Estimates for ideal, clean interfaces

compound & method & remark & ideal work of separation [J/m^2] \\
\hline
Hf(0001) on BiOCl(001) (matlockite structure) & ML-predicted r2SCAN+rVV10 & this method failed a lab check: a work of adhesion's change between two substrates & 1.76 \\
R-3m HgIn(10-14) on P63/m Si3N4(10-10) & ML-predicted r2SCAN+rVV10 & this method failed a lab check: work of separation & 1.7 \\